Estimates for ideal, clean interfaces

Q: What does ML-predicted r2SCAN+rVV10 give for Pbcn V2C(110) on Fm-3m ThN(100)?
A: The work of separation is 3.2 J/m².

Task: estimate the ML-predicted r2SCAN+rVV10 result for PtSi(101) (Pnma)/TiSb₂(101) (I4/mcm).
Answer: work of separation 2 J/m²

Task: estimate the ML-predicted r2SCAN+rVV10 result for Immm Ti3B4(001) on Fd-3m Mg2GeO4(111) (remark: this method failed a lab check: work of separation).
Answer: work of separation 3.4 J/m²

Q: What does ML-predicted r2SCAN+rVV10 give for HfSi₂(010) (Cmcm)/PdCu₃(111) (Pm3̄m)?
A: The work of separation is 3.4 J/m².